Machine-learning estimates, not calculations

At the ML-hybrid DFT (HSE06) level, the nitrogen-cobalt pair (N_{O}–Co_{i}) in baddeleyite-type HfO2 shows a pairing energy (N_{O}⁺² + Co_{i}⁺³ -> (N_{O}–Co_{i})⁺⁵, energy cost of separating the pair) of -0.69 eV.